Machine-learning estimates:

## Ca2AlO3Br (P4/nmm)
ML-r²SCAN+rVV10 results
ΔH$_f$: -3.1 eV/atom